Estimates for ideal, clean interfaces

a film of hexagonal MgB2 (10-10) on cubic Mg2Sn (111) was studied in ML-predicted r2SCAN+rVV10 (remark: this method failed a lab check: work of separation), where its work of separation equals 1.7 J/m².
Within ML-predicted r2SCAN+rVV10, a CuZn (110)/Ga-terminated 211 MAX-structured Ti2GaC (0001) stack (remark: this method has passed no lab check, and failed one on pairs that react) is found to have a work of separation of 2.62 J/m².
Within ML-predicted r2SCAN+rVV10, a film of ferroelectric orthorhombic HfO2 (100) on orthorhombic SrCaSn (100) is found to have a work of separation of 1.05 J/m².
Within ML-predicted r2SCAN+rVV10, C2/m Nb6C5(11-1) on P63/mmc Ta3AlC2(0001) is found to have a work of separation of 4.15 J/m².